Surrogate-model predictions

1. SiC (space group P63mc), vacancy-mediated Cr diffusion, 4H, on C's site, paired with a vacancy of C, charge -1: ML-estimated r2SCAN migration energy 4.68 eV
2. fcc Cu, Cu-site O with an adjacent Cu vacancy: surrogate r2SCAN energy barrier for diffusion (excluding formation) 0.68 eV
3. Al2O3, mobile interstitial W in charge state +6, corundum: ML-predicted HSE06 rate-limiting migration barrier 4.99 eV
4. crystalline InGaZnO4, with Ga and Zn ordered in rows, Nb interstitial with charge +5: ML-predicted r2SCAN migration energy 1.67 eV
5. zinc blende InP, vanadium hopping between interstitial positions, q=+1: surrogate DFT-HSE06 migration barrier 1.01 eV
6. ZrO2 (space group P21/c), vanadium migration by the interstitial mechanism, monoclinic, charge +2: ML-predicted r2SCAN meta-GGA migration barrier 2.7 eV
7. zinc-blende ZnTe, He(i), q = 0: ML-r2SCAN diffusion barrier 0.71 eV
8. Nb (space group Im-3m), Pt_Nb–V_Nb pair, bcc: estimated r2SCAN migration barrier 1.4 eV
9. GeO2 (space group P3121), interstitial Ag diffusion, α-quartz, charge +2: ML-r2SCAN migration energy 0.25 eV
10. rhombohedral AlLaO3 (space group No. 167), migration of the vanadium interstitial, q=+5: estimated r²SCAN migration barrier 2.46 eV
11. Si2N2O, Sn atom at an interstitial site in charge state +4, orthorhombic: ML-estimated r2SCAN migration barrier 1.39 eV
12. bulk 2H-WS2, interstitially diffusing Cl carrying total charge +1: ML-estimated HSE06 rate-limiting migration barrier 1.29 eV